Estimates, from a fitted model

Each compound, then its ML-estimated bandgap [electron-volts]
Sn$_{3}$MgP$_{3}$ | 0.98
Rb6Dy21Se34Cl | 1.85
Eu$_{2}$TiO$_{4}$ | 1.49
EuMgSnS$_{4}$ (Ama2, orthorhombic) | 2.12
Rb$_{2}$Tl$_{4}$SiS$_{5}$ | 2.18
O$_{4}$S$_{3}$Sm$_{4}$ | 2.61
Nb2BiCsO7 | 3.18
TbYGe$_{2}$S$_{7}$ | 2.47
LaO$_{4}$Cl | 6.88
P$_{4}$Bi$_{3}$Se$_{10}$ | 1.15
Ba3Bi2Se2S4 (R-3m) | 1.13
Cu$_{2}$W$_{3}$Se$_{4}$ | 0.77
Zr$_{0.35}$Ta$_{1.65}$N$_{3.03}$O$_{0.12}$ | 1.58
PbY$_{2}$NiO$_{5}$ | 2.15
NaNb3(BiS3)4 | 1.10
ZnB2Te2.3S1.7 | 2.32
Co$_{1.44}$Al$_{1.56}$O$_{4}$ | 3.18
SiH$_{6}$C$_{2}$S | 5.65
Na$_{2}$Sn$_{2}$O$_{5}$ | 3.64
GaAs$_{0.8}$Sb$_{0.2}$ | 0.96
La4InSbSe9 | 1.50
TlCuBr3 (C2221) | 1.59
Ca(FeF$_{3}$)$_{4}$ | 2.98
In$_{0.92}$Au$_{0.08}$N | 1.25